Estimates, from a fitted model

Columns: ML-estimated resistivity ρ [μΩ·cm]; ML-estimated heat conductivity [W/mK]; ML-estimated bulk modulus B [GPa]
WSi4Co: 42 24 200
RbEuFe4Sn4: 250 2.9 53
Ba2Cu9Zn3P7 [P-6, #174]: 58 10 80
Ti0.77Mg0.23N: 48 28 260
NaSnBi: 90 9 25
YSb12Os4: 270 2.4 110
Tb4CoMg: 160 0.9 51
Ta0.77Mo0.23: 19 44 210
La2Pd: 150 3.7 47
InFeAsO [P4/nmm]: 1700 4.5 78
Ta5AlNi2: 100 11 210
Nd0.9Er0.1Tl3: 30 25 52
Nb2GeN: 35 28 220
Eu5MnPb3: 260 1.0 35
Li0.95Mn0.05: 20 40 14
DyPtP: 71 13 140
KRu2Se2 [I4/mmm]: 220 3.6 46
V2RuC: 28 37 260
Ca0.92Mg0.08FeNiAs2: 130 7.5 66